{"compound": "amorphous Ge19Si7S67Te7", "method": "an ML model of a learned potential", "density [g/cm^3]": 2.44}
{"compound": "Pt₃Sn(111) in contact with Si-terminated X1 oxyorthosilicate-type La₂SiO₅(010)", "method": "ML-r²SCAN+rVV10 with HSE06 band edges", "electron injection barrier [eV]": 2.92}
{"compound": "cubic GaSb(110)/rhombohedral B(011̄2) heterojunction, fit 2", "method": "ML-r²SCAN+rVV10 with HSE06 band edges", "valence band offset ΔEv (positive if lower in the substrate) [eV]": 0.28}
{"compound": "Pd(110) contact to 1L h-BN", "method": "ML-r²SCAN+rVV10 with HSE06 band edges", "remark": "this method failed a lab check", "electron injection barrier [eV]": 2.69}
{"compound": "tetragonal CuGaS₂(110)/monoclinic Y₂MoO₆(010) heterojunction", "method": "ML-r²SCAN+rVV10 with HSE06 band edges", "valence band offset ΔEv (positive if lower in the substrate) [eV]": 2.14}
{"compound": "Ca₂Nd₄SiSe₅", "space_group": "P3̄m1", "system": "(011̄4) slab", "method": "ML-RPBE", "hydrogen adsorption energy calculated with the RPBE functional [eV]": -0.07}
{"compound": "KAl₃SbAs₃O₁₅", "space_group": "Pna2₁", "method": "ML-DFT (r2SCAN)", "bulk modulus [GPa]": 83}
{"compound": "InAlNbSe₅", "space_group": "C2", "method": "ML-r²SCAN+rVV10", "modulus of rigidity [GPa]": 17.1}
{"compound": "Fr₂KBr₃", "space_group": "P3̄m1", "system": "K vacancy migration, ion charge: 1, path: the easiest", "method": "ML-HSE06 on a learned potential's paths", "diffusion energy barrier [eV]": 0.63}
{"compound": "cubic CdO(100) covered by orthorhombic CuSe₂(010)", "method": "ML-r²SCAN+rVV10 with HSE06 band edges", "remark": "this method failed a lab check", "electron injection barrier [eV]": -0.02}
{"compound": "Sm3AlO6", "space_group": "Cmc21", "method": "ML-DFT (r2SCAN)", "average LTC at 300 K excluding isotope scattering, from r2SCAN Boltzmann transport calculations [W/m·K]": 4.9}
{"compound": "O₃BiN", "space_group": "Pm3̄m", "method": "ML-r²SCANh", "static dielectric constant": 71}
{"compound": "amorphous 53Ta₂O₅-47Al₂O₃ (mol%)", "method": "an ML model of a learned potential", "density [g/cm^3]": 5.51}
{"compound": "Mg2Au on Si(111), with segregated As", "method": "ML-r²SCAN with HSE06 band edges", "remark": "this method failed a lab check", "electron injection barrier [eV]": 0.47}
{"compound": "ThCoSn", "space_group": "Pnma", "method": "ML-DFT (r2SCAN)", "bulk modulus [GPa]": 93}
{"compound": "RbK₂GaO(O₂)₂", "space_group": "Pm", "system": "(201̄) slab, from the bulk band edges", "method": "ML-hybrid DFT (HSE06)", "ionization energy [eV]": 4.24}
{"compound": "Ca₄FAl", "space_group": "P2₁/m", "method": "ML-DFT (r2SCAN)", "plasma frequency [eV]": 2.12}
{"compound": "Al₂Zn₅Ni₉Sn", "space_group": "P3̄m1", "method": "ML-DFT (r2SCAN)", "predicted band gap Eg [eV]": 0.00}
{"compound": "Sr4Fe2O7", "space_group": "Cmcm", "system": "(010) surface, from the bulk band edges", "method": "ML-r²SCAN+rVV10", "ionization energy [eV]": 3.58}
{"compound": "Mg2HgZnS4", "space_group": "I-42m", "system": "Al on Hg's site", "method": "ML-DD-RSH-CAM", "remark": "further charges may be stable", "trap level Et − Ev (-/0) [eV]": 3.69}
{"compound": "Ca₅Si₂N₆", "space_group": "C2/m", "system": "Fe atom occupying a Ca lattice site", "method": "ML-hybrid DFT (HSE06)", "remark": "further charges may be stable", "trap level Et − Ev (-/0) [eV]": 3.06}
{"compound": "Sr₃InP₃", "space_group": "Cmce", "system": "Sr/P site exchange, charge: 0", "method": "ML-DFT (r2SCAN)", "defect formation energy E_form of a closely spaced antisite pair [eV]": 4.56}
{"compound": "PrScV₂O₈", "space_group": "P3̄m1", "method": "ML-DFT (r2SCAN)", "electron effective mass [m₀]": 1.69}
{"compound": "Zn4Sn3GeP8", "space_group": "C2/c", "method": "ML-DFT (r2SCAN)", "direction-averaged coefficient of linear thermal expansion (CLTE) at 300 K [×10⁻⁶ K⁻¹]": 6.3}
{"compound": "La₂NdZr₃Ti₃Ni", "space_group": "Cmcm", "method": "ML-DFT (r2SCAN)", "formation energy from the elements [eV per atom]": 0.02}
{"compound": "Ca₃SeS₂", "space_group": "P3̄m1", "system": "F atom occupying a S lattice site, in the growth limit that most favours this defect", "method": "ML-r²SCAN with HSE06 band edges", "remark": "further charges may be stable", "defect formation energy with EF halfway between the VBM and CBM [eV]": -0.32}
{"compound": "Ba₃NpHf₂O₉", "space_group": "P3̄m1", "method": "ML-DFT (r2SCAN)", "effective hole mass [m₀]": 13.7}
{"compound": "amorphous 57.5TeO₂-25.5Lu₂O₃-11.8SiO₂-5.2La₂O₃ (mol%)", "method": "ML-r²SCAN+rVV10", "remark": "a learned potential made the glass", "formation energy per atom (E_form) [eV per atom]": -2.47}
{"compound": "Ce3TiO8", "space_group": "P4/mmm", "method": "ML-hybrid DFT (HSE06)", "formation energy from the elements [eV per atom]": -3.45}
{"compound": "CaMgBi₂", "space_group": "P4/nmm", "method": "ML-r²SCAN+rVV10, from the Fermi surface", "average plasma frequency ωp [eV]": 4.61}
{"compound": "Pd3As", "space_group": "I-4", "system": "(110) surface", "method": "ML-DFT (PBEsol)", "work function [eV]": 4.87}
{"compound": "bcc Ta", "system": "La in dilute solid solution", "method": "ML-DFT (r2SCAN)", "heat of solution with respect to the pure elemental solute [eV]": 2.89}